Machine-learning estimates, not calculations

Ta5N6(0001)/K2Se(111) junction; estimated r²SCAN+rVV10 (remark: this method failed a lab check: work of separation); work of separation 1.88 J/m²
Pm-3m Ni3Si(110) on C2/m CoGe(110); estimated r²SCAN+rVV10; work of separation 3.83 J/m²
Ti(10-10)/hexagonal CdSe(10-10) junction; estimated r²SCAN+rVV10 (remark: this method failed a lab check: work of separation); work of separation 2.21 J/m²
NiAl(110)/La10Si8O3(10-10) junction; estimated r²SCAN+rVV10; work of separation 2.12 J/m²
YPt3(110)/rhombohedral Al2O3(0001) junction; estimated r²SCAN+rVV10 (remark: this method failed a lab check: work of separation); work of separation 2.33 J/m²
MgAu(111)/tetragonal BaTiO3(110) junction; estimated r²SCAN+rVV10 (remark: this method failed a lab check: work of separation); work of separation 1.32 J/m²
SrPd2(111)/Ti2GaN(0001) junction; estimated r²SCAN+rVV10; work of separation 2.65 J/m²
P-31m BaSb2O6(10-12) on F-43m GaP(100); estimated r²SCAN+rVV10; work of separation 1.97 J/m²